Estimates from a network trained on simulations for possibly hypothetical materials.

Task: estimate the ML-r2SCAN+rVV10 result for non-crystalline antimony-selenium-sulfur (33 at.% Sb, 65 at.% Se and 2 at.% S) (remark: a learned potential made the glass).
Answer: dens. 5.1 g/cm³

Task: estimate the ML-r2SCAN with HSE06's shift result for amorphous Zn80La13Si7 oxynitride with 50% N (remark: a learned potential made the glass; this method failed a lab check).
Answer: estimated band gap energy by the Tauc method 2.3 eV